Estimates from a network trained on simulations for possibly hypothetical materials (not calculations):

formula  symmetry  method  bulk/shear modulus ratio
intermetallic AgAuAl4  P4/mmm  ML-DFT (r2SCAN)  2.5
intermetallic Sr2IrZn3  Fmmm  ML-DFT (r2SCAN)  2.5
Au3SbTe  R3m  ML-DFT (r2SCAN)  3.8
Ba3Ge4Li8Mg3N12  C2/m  ML-DFT (r2SCAN)  1.5